Estimated by a model fitted to DFT

When KDyS2(0001) on Ba2PCl(0001) is calculated with estimated r²SCAN+rVV10, the work of separation W_sep is 0.14 J/m^2.

When I4/mcm Ta2Ni(110) on I-42m Cu2CdGeSe4(001) is calculated with estimated r²SCAN+rVV10 (remark: this method failed a lab check: work of separation), the work of separation W_sep is 2.86 J/m^2.